| formula | method | remark | estimated E_Tauc [eV] |
|---|---|---|---|
| a-Ta0.42W0.29Ge0.29Ox | ML-r2SCAN with HSE06's shift | a learned potential made the glass; this method failed a lab check | 4.33 |
| amorphous Hf43Ti29Ta28 oxide | ML-r2SCAN with HSE06's shift | a learned potential made the glass; this method failed a lab check | 4.35 |
| amorphous Zn32In31W18Mg19 oxide | ML-r2SCAN with HSE06's shift | a learned potential made the glass; this method failed a lab check | 3.50 |
| amorphous potassium-selenium (10 at.% K and 90 at.% Se) | ML-r2SCAN with HSE06's shift | a learned potential made the glass; this method failed a lab check | 1.47 |
| amorphous hafnium gallium oxynitride (Hf0.59Ga0.41O1.305N0.326) | ML-r2SCAN with HSE06's shift | a learned potential made the glass; this method failed a lab check | 3.93 |
| a-Si0.54Hf0.25Al0.21Ox | ML-r2SCAN with HSE06's shift | a learned potential made the glass; this method failed a lab check | 6.19 |
| a-Hf0.57Al0.4Nb0.03Ox | ML-r2SCAN with HSE06's shift | a learned potential made the glass; this method failed a lab check | 4.85 |
| a-Ta0.57Nb0.3Al0.13Ox | ML-r2SCAN with HSE06's shift | a learned potential made the glass; this method failed a lab check | 4.42 |
| amorphous Sb46Zn19Nb18Ga17 oxide | ML-r2SCAN with HSE06's shift | a learned potential made the glass; this method failed a lab check | 3.54 |
| a-Si0.79B0.18P0.03Ox | ML-r2SCAN with HSE06's shift | a learned potential made the glass; this method failed a lab check | 8.18 |
| a-Sb0.37Se0.34As0.29 | ML-r2SCAN with HSE06's shift | a learned potential made the glass; this method failed a lab check | 0.75 |
| a-Hf0.76La0.17Si0.07Ox | ML-r2SCAN with HSE06's shift | a learned potential made the glass; this method failed a lab check | 5.59 |
| a-Ta0.52Sc0.29Ti0.13La0.06Ox | ML-r2SCAN with HSE06's shift | a learned potential made the glass; this method failed a lab check | 4.54 |
| amorphous yttrium titanium oxynitride (Y0.67Ti0.33O1.36N0.203) | ML-r2SCAN with HSE06's shift | a learned potential made the glass; this method failed a lab check | 3.85 |
| a-O0.49Hf0.23Si0.2Te0.08 | ML-r2SCAN with HSE06's shift | a learned potential made the glass; this method failed a lab check | 4.32 |
| a-Ti0.52Y0.48Ox | ML-r2SCAN with HSE06's shift | a learned potential made the glass; this method failed a lab check | 4.37 |